hexagonal La₁₉Hf₈V₂N₂₈ in P6̄m2 by ML-GGA-PBEsol -> DOS at the Fermi level 0.288 per eV per atom
hexagonal ZnHf₂Al₃ in P6₃/mmc by ML-r2SCAN meta-GGA -> DOS at the Fermi level 0.483 per eV per atom
tetragonal Ni₃Rh₄Zn in I4/mmm by ML-r2SCAN meta-GGA -> DOS at the Fermi level 0.85 per eV per atom
cubic AgRh₅Se₈ in F4̄3m by ML-r2SCAN meta-GGA -> DOS at the Fermi level 0.407 per eV per atom